Surrogate-model predictions

Task: estimate the ML-estimated r2SCAN+rVV10 result for ScPt(111) [Pm-3m]/SrPd₂(111) [Fd-3m].
Answer: interfacial work of separation 2.3 J m-2

Task: estimate the ML-estimated r2SCAN+rVV10 result for Co(10-10) [P6₃/mmc]/YGe(001) [Cmcm].
Answer: interfacial work of separation 2.95 J m-2

Task: estimate the ML-estimated r2SCAN+rVV10 result for Cu(110) [Fm-3m]/TmTl(110) [Pm-3m].
Answer: interfacial work of separation 2.85 J m-2

Task: estimate the ML-estimated r2SCAN+rVV10 result for TaSb₂(001) [C2/m]/Bi₂MoO₆(110) [Pca2₁] (remark: this method failed a lab check: work of separation).
Answer: interfacial work of separation 1.91 J m-2

Q: What does ML-estimated r2SCAN+rVV10 give for SrCO₃(101) [Pnma]/GeAsSe(001) [Pnna]?
A: The interfacial work of separation is 0.26 J m-2.

Task: estimate the ML-estimated r2SCAN+rVV10 result for LaMg₃(100) [Fm-3m]/MgIn₂S₄(100) [Fd-3m] (remark: this method failed a lab check: work of separation).
Answer: interfacial work of separation 2.51 J m-2

Q: What does ML-estimated r2SCAN+rVV10 give for Pnnm CuSe2(010) on R-3 BaSnF6(10-10) (remark: this method failed a lab check: work of separation)?
A: The interfacial work of separation is 0.2 J m-2.

Q: What does ML-estimated r2SCAN+rVV10 give for TlCl(100) [Pm-3m]/KCl(100) [Fm-3m]?
A: The interfacial work of separation is 0.17 J m-2.

Task: estimate the ML-estimated r2SCAN+rVV10 result for the interface between CuZn(110) and ReB₂(11−20) (remark: this method has passed no lab check, and failed one on pairs that react).
Answer: interfacial work of separation 3.69 J m-2

Task: estimate the ML-estimated r2SCAN+rVV10 result for Ru₅Si₃(110) [Pbam]/Li₂S(110) [Fm-3m] (remark: this method failed a lab check: work of separation).
Answer: interfacial work of separation 1.66 J m-2

Task: estimate the ML-estimated r2SCAN+rVV10 result for Pm-3m NbIr3(111) on P4/mmm CoPt(001).
Answer: interfacial work of separation 4.88 J m-2

Q: What does ML-estimated r2SCAN+rVV10 give for ZrSi₂(021) [Cmcm]/SnO₂(100) [P4₂/mnm] (remark: this method failed a lab check: work of separation)?
A: The interfacial work of separation is 2.1 J m-2.